# Properties predicted by machine learning (not simulated directly)

| Compound | Method | Remark | Unrelaxed work of separation [J/m²] |
|---|---|---|---|
| Ni3Au on amorphous SiO2 | ML-r2SCAN | a learned potential made the glass | 0.29 |